Task: estimate the ML-DFT-r2SCAN result for Li5B6Fe6 (P-31m, #162).
Answer: shear modulus 51 GPa

Task: estimate the ML-r2SCAN+rVV10 result for glassy Hf14Se86 (remark: a learned potential made the glass).
Answer: formation energy -0.36 eV/atom

Task: estimate the ML-DFT-r2SCAN result for glassy BZnOxNy (B:Zn = 56:44, O:N = 33:67) (remark: a learned potential made the glass).
Answer: static dielectric constant 9.2

Task: estimate the ML-DFT-r2SCAN result for amorphous SiO2/HfO2 with an oxide layer of 50% Ho and 50% Nb (remark: a learned potential made the glass; this method failed a lab check; the HfO2 is largely crystalline).
Answer: threshold shift -0.149 V

Q: What does ML-r2SCAN+rVV10 with HSE06 band edges give for hexagonal PbI2(0001) [4H polytype] on top of tetragonal Ga2AsP(100) [zincblende (110)]?
A: The valence offset (film less substrate) is -1.45 eV.

Task: estimate the ML-r2SCAN+rVV10 result for the (001) face of Al2ZnSe4 (Pnma, #62).
Answer: surface energy 0.54 J/m2

Q: What does ML-DFT-r2SCAN give for Mg6ZnIr10Rh5C6O2 (P4/mbm, #127)?
A: The predicted band gap is 0.00 eV.

Task: estimate the ML-DFT-r2SCAN result for BeZnFe4Ge2N8 (I-42m).
Answer: electronic permittivity by r2SCAN 8.6

Q: What does an ML model of a learned potential give for glassy Sb34Se21Si25Te20?
A: The density is 4.74 g/cm³.

Q: What does ML-DFT-r2SCAN give for TiPt3 on Si(001), with segregated Sc?
A: The interface energy is -0.32 J/m².

Task: estimate the ML-DFT-r2SCAN result for Au3In on a-HfO2 (remark: a learned potential made the glass; this method failed a lab check).
Answer: effective work function 4.30 eV

Task: estimate the ML-r2SCAN with HSE06 band edges result for the ZnO(000-1)–ScH2 interface (remark: this method failed a lab check).
Answer: electron barrier 0.07 eV

Task: estimate the ML-DFT-r2SCAN result for the Ga–Co exchange defect in CoGaRhO4 (P4122, #91) (charge: 0).
Answer: energy to exchange two nearby atoms 0.40 eV

Task: estimate the ML-DFT-r2SCAN result for a neutral missing barium atom in BaPtMg (P213, #198) (at the Ba-rich extreme).
Answer: formation energy 2.42 eV

Task: estimate the ML-r2SCAN+U+rVV10 result for Rb4MnBr6 (R-3c, #167) (remark: without LO-TO splitting).
Answer: highest zone-center phonon 167 cm-1

Q: What does ML-G0W0 with spin-orbit coupling give for Sr16SiSn7O32 (P2/m, #10)?
A: The predicted band gap is 5.01 eV.

Task: estimate the ML-DFT-r2SCAN result for BaY2Os3Si9 (I4mm).
Answer: bulk modulus 123 GPa

Task: estimate the ML-r2SCAN with HSE06 band edges result for a substitutional carbon impurity at the phosphorus site in InGaP2 (P-4m2, #115) (remark: further charges may be stable).
Answer: transition level above valence band (0/-1) 0.03 eV

Q: What does ML-DFT-r2SCAN give for a neutral missing zinc atom in Ta3Zn3C (Fd-3m, #227) (at the Zn-rich extreme)?
A: The formation energy is 2.00 eV.

Q: What does ML-DFT-r2SCAN give for Sr5Ta8Te9 (Cmmm)?
A: The bulk modulus is 50.1 GPa.

Task: estimate the ML-DFT-r2SCAN result for the (10-1) face of La8CoIrPt2 (P2/m, #10).
Answer: surface energy 0.69 J/m2

Task: estimate the ML-DFT-HSE06 result for a substitutional fluorine impurity at the sulfur site in Y4Si2O7S3 (I41/amd, #141) (remark: further charges may be stable).
Answer: transition level above valence band (+1/0) 3.55 eV

Task: estimate the ML-r2SCAN+rVV10 with HSE06 band edges result for Ba(110) in contact with YAlO3(001) (orthorhombic perovskite structure).
Answer: electron barrier 2.46 eV

Q: What does ML-HSE06 with spin–orbit coupling give for the Ga0.5In0.5P–AlAs heterointerface, coherently strained to (001)-oriented AlAs (remark: this method failed a lab check)?
A: The electron barrier from the first layer into the second is -0.02 eV.

Task: estimate the ML-DFT-r2SCAN result for Sr2Hf6Nb4Si4N7 (P63mc).
Answer: shear modulus 112 GPa

Q: What does ML-r2SCAN+rVV10 give for the (111) face of Sr3CaO4 (P4/mmm, #123)?
A: The surface energy is 1.02 J/m2.

Task: estimate the ML-r2SCAN+rVV10 result for monolayer MoS2 on NiTe2.
Answer: unrelaxed work of separation 0.30 J/m²

Task: estimate the ML-DFT-r2SCAN result for AcPdTeO6 (P-31c, #163).
Answer: electronic permittivity by r2SCAN 4.68

Task: estimate the ML-r2SCAN+rVV10 with HSE06 band edges result for the hcp Er(10-10)/orthorhombic ScAlO3(001) contact, coincidence cell 4 (remark: this method failed a lab check; 4f levels left out).
Answer: electron barrier 1.95 eV

Q: What does ML-r2SCAN+rVV10 give for the (01-12) face of Sr4Cd4O(O2)F12 (R3m, #160)?
A: The ionization potential is 5.22 eV.

Q: What does ML-DFT-r2SCAN give for the (10-11) face of ScBO3 (R-3c, #167) (from the bulk band edges)?
A: The ionization potential is 7.52 eV.

Task: estimate the ML-DFT-r2SCAN result for La2Y4S9 (Pna21, #33).
Answer: electronic permittivity 6.84